{"compound": "Y6RhPt5", "space_group": "Immm", "method": "ML-DFT-r2SCAN", "formation energy [eV per atom]": -1.21}
{"compound": "amorphous Sb32Te63S5", "method": "ML-r2SCAN with HSE06's shift", "remark": "a learned potential made the glass; this method failed a lab check", "predicted Tauc gap [eV]": 0.61}
{"compound": "amorphous Pr84Hf7N9 at 3.321 g/cm³", "method": "ML-r2SCAN+rVV10", "remark": "a learned potential made the glass", "Young's modulus [GPa]": 93}
{"compound": "Ti2NbSnN", "space_group": "Cmcm", "system": "(110) surface", "method": "ML-DFT-r2SCAN", "surface energy [J/m²]": 1.59}
{"compound": "BeTe(110) covered by W₅Si₃", "method": "ML-DFT-r2SCAN", "interface energy [J/m²]": 1.81}
{"compound": "Cs2Pb2Cl5F", "space_group": "Cm", "method": "ML-r2SCAN+rVV10", "formation energy [eV per atom]": -1.95}
{"compound": "triclinic GaInBa₂C₂O₉", "space_group": "P-1, No. 2", "system": "(-112) surface plane", "method": "ML-RPBE", "adsorption energy of S by RPBE [eV]": 0.80}
{"compound": "tetragonal K₃PO₄", "space_group": "P-42₁c, No. 114", "method": "ML-DFT-r2SCAN", "bulk modulus [GPa]": 39.6}
{"compound": "melt-quenched amorphous Ge₃₃Si₁₂S₅₅ (at.%)", "method": "ML-r2SCAN+D3", "remark": "a learned potential made the glass", "predicted gap without tail states [eV]": 2.02}
{"compound": "Sr4In6O13", "space_group": "Iba2", "system": "(010) surface", "method": "ML-DFT-PBEsol", "ionization potential [eV]": 5.80}
{"compound": "amorphous Ti40Hf37Nb23 oxide", "method": "ML-r2SCAN+rVV10", "remark": "a learned potential made the glass", "formation energy [eV/atom]": -3.34}
{"compound": "α-Ga₂O₃(0001) covered by Hf₂Cu", "method": "ML-r2SCAN with HSE06 band edges", "remark": "this method failed a lab check", "electron barrier [eV]": -0.08}